Neural-network predictions for materials that may not exist.

At the ML-r2SCAN+rVV10 with HSE06 band edges level, Im3̄m Na (110) on Pnma La₂TiO₅ (001) (remark: this method failed a lab check) shows an electron Schottky barrier of 0.71 eV.
According to ML-r2SCAN+rVV10 with HSE06 band edges, P6/mmm TaB₂ (0001) on Pnnm FeP₂ (010) (remark: this method failed a lab check) has an electron Schottky barrier of 0.28 eV.
According to ML-r2SCAN+rVV10 with HSE06 band edges, P4/mmm TiAlN₂ (110) [rock salt (100)] on F4̄3m AlAs (110) (remark: this method failed a lab check) has an electron Schottky barrier of 0.87 eV.
According to ML-r2SCAN+rVV10 with HSE06 band edges, R3̄m Bi₄Se₃ (0001) on P4̄m2 HgCdTe₂ (100) [zincblende (110)] (remark: this method failed a lab check) has an electron Schottky barrier of -0.09 eV.
At the ML-r2SCAN+rVV10 with HSE06 band edges level, Pm-3m ScRh3(110) on I41/a ZrGeO4(001) (remark: this method failed a lab check) shows an electron Schottky barrier of 1.51 eV.
At the ML-r2SCAN+rVV10 with HSE06 band edges level, R-3m PtTe(0001) on Fd-3m C(110), fit 2 (remark: this method failed a lab check) shows an electron Schottky barrier of 3.81 eV.
According to ML-r2SCAN+rVV10 with HSE06 band edges, Fm3̄m Cu (111) on P4₂/nmc ZrO₂ (100), lattice match 4 (remark: this method failed a lab check) has an electron Schottky barrier of 1.96 eV.
According to ML-r2SCAN+rVV10 with HSE06 band edges, Fm3̄m Ag (111) on P4̄3m Cu₃VSe₄ (110) (remark: this method failed a lab check) has an electron Schottky barrier of 0.78 eV.
At the ML-r2SCAN+rVV10 with HSE06 band edges level, Pm3̄m MgAu (111) on C2/c V₂Se₉ (110) (remark: this method failed a lab check) shows an electron Schottky barrier of 0.73 eV.
According to ML-r2SCAN+rVV10 with HSE06 band edges, Pm3̄m YZn (100) on F4̄3m BeSe (110) (remark: this method failed a lab check) has an electron Schottky barrier of 0.99 eV.
At the ML-r2SCAN+rVV10 with HSE06 band edges level, Fm3̄m Co (100) on R3̄m Ba₃V₂O₈ (0001) (remark: this method failed a lab check) shows an electron Schottky barrier of 1.13 eV.
At the ML-r2SCAN+rVV10 with HSE06 band edges level, Fm3̄m NbN (100) on Pm3̄m K₃OI (110) (remark: this method failed a lab check) shows an electron Schottky barrier of 1.81 eV.